Neural-network predictions for possibly hypothetical materials

Substitutional Ti on the Hg site (TiHg) in HgMg2Te3 (Cc, No. 9) (growth conditions most conducive to defect formation) was studied in ML-r2SCAN+rVV10 with HSE06 band edges (remark: further charges may be stable), where its defect formation energy at mid-gap equals 1.22 eV.
A vacant O site (VO) in BaGe4O9 (C2, No. 5) (growth conditions most conducive to defect formation) was studied in ML-r2SCAN with HSE06 band edges (remark: further charges may be stable), where its defect formation energy at mid-gap equals 0.34 eV.
Within ML-r2SCAN+rVV10 with HSE06 band edges, a vacant Hg site (VHg) in HgZnBeMgSe4 (Imma, No. 74) (growth conditions most conducive to defect formation) (remark: further charges may be stable) is found to have a defect formation energy at mid-gap of 1.19 eV.
Substitutional Cr on the Ga site (CrGa) in ordered GaAs0.5P0.5 (R3m, No. 160) (growth conditions most conducive to defect formation) was studied in ML-r2SCAN with HSE06 band edges (remark: further charges may be stable), where its defect formation energy at mid-gap equals 1.44 eV.
Within an ML model of the study of a defect (r2SCAN, against HSE06's band edges), the H interstitial (H_i) in CuAg2SbS4 (I-42m, No. 121) (remark: further charges may be stable) is found to have an energy of formation of the defect with the Fermi energy at the gap centre, in the growth limit that favours it of 1.08 eV.
A vacant In site (VIn) in W2In2O9 (Pbcn, No. 60) (growth conditions most conducive to defect formation) was studied in ML-r2SCAN with HSE06 band edges (remark: further charges may be stable), where its defect formation energy at mid-gap equals 3.68 eV.
Within ML-r2SCAN with HSE06 band edges, Zr on Ta's site in YTa2NbO6 (Cmcm) (in the growth that favours it most) (remark: further charges may be stable) is found to have a defect formation energy at mid-gap of 0.05 eV.
Within ML-r2SCAN with HSE06 band edges, La vacancy in La3YTi4O14 (R-3m) (in the growth that favours it most) (remark: further charges may be stable) is found to have a defect formation energy at mid-gap of 1.03 eV.